ML estimates for real and hypothetical materials:

| crystal | symmetry | theory | result |
|---|---|---|---|
| Na4ScNp3N8 | C2/m | ML-r²SCAN | plasma frequency 0.58 eV |
| hexagonal Pd$_5$Be | P$\bar{6}$2m, #189 | ML-r²SCAN | plasma frequency 5.05 eV |
| Sc2NiIr5B2 | P4/mbm | ML-r²SCAN | plasma frequency 2.94 eV |
| monoclinic La$_2$Tb$_4$Co$_4$Pb$_2$I$_3$ | Cm, #8 | ML-r2SCAN, from the Fermi surface | mean plasma frequency 1.33 eV |